Surrogate-model predictions for materials that may not exist.

crystal	method	remark	electron injection barrier [eV]
AuGa₂/c-BN(110)	ML-r2SCAN with HSE06 band edges	this method failed a lab check	2.32
Sc₅Si₃/Ga₂AsSb(001)	ML-r2SCAN with HSE06 band edges	this method failed a lab check	-0.04
Ni₅Ga₃/4H-SiC(000-1)	ML-r2SCAN with HSE06 band edges	this method failed a lab check	1.20
ReB₂/Ge(100)	ML-r2SCAN with HSE06 band edges	this method failed a lab check	0.56
RhGa/c-BN(001)	ML-r2SCAN with HSE06 band edges	this method failed a lab check	3.30
Nb₃Pt/AlN(000-1)	ML-r2SCAN with HSE06 band edges	this method failed a lab check	2.05
Hf₂Pd/Ge(100)	ML-r2SCAN with HSE06 band edges	this method failed a lab check	0.44
Ir₂Si/InGaAs₂(001)	ML-r2SCAN with HSE06 band edges	this method failed a lab check	0.01
PtTe₂/Ga₂AsSb(110)	ML-r2SCAN with HSE06 band edges	this method failed a lab check	0.28
TiRu/Si(100)	ML-r2SCAN with HSE06 band edges	this method failed a lab check	0.39
VIr₃/AlSb(110)	ML-r2SCAN with HSE06 band edges	this method failed a lab check	0.98
Ti₂Pd₃/ZnSe(110)	ML-r2SCAN with HSE06 band edges	this method failed a lab check	0.74
Zr₂Pd/β-Ga₂O₃(001)	ML-r2SCAN with HSE06 band edges	this method failed a lab check	-0.06
RuAl on AlN(000-1)	ML-r2SCAN with HSE06 band edges	this method failed a lab check	2.84
Lu₅Si₃/AlN(000-1)	ML-r2SCAN with HSE06 band edges	this method failed a lab check	2.28
Sr on ZnO(10-10)	ML-r2SCAN with HSE06 band edges	this method failed a lab check	-0.23
CuAl/CdTe(110)	ML-r2SCAN with HSE06 band edges	this method failed a lab check	0.11
Ni₃B/GaN(0001)	ML-r2SCAN with HSE06 band edges	this method failed a lab check	1.27
CaAg on AlGaN2(0001)	ML-r2SCAN with HSE06 band edges	this method failed a lab check	1.45
Hf2Pd on 3C-SiC(001)	ML-r2SCAN with HSE06 band edges	this method failed a lab check	0.27
YIr₂/GaN(000-1)	ML-r2SCAN with HSE06 band edges	this method failed a lab check	0.29
In/SiGe(110)	ML-r2SCAN with HSE06 band edges	this method failed a lab check	0.88
NbRh on InGaP2(110)	ML-r2SCAN with HSE06 band edges	this method failed a lab check	0.80
ZrPt₃/SiGe(110)	ML-r2SCAN with HSE06 band edges	this method failed a lab check	0.71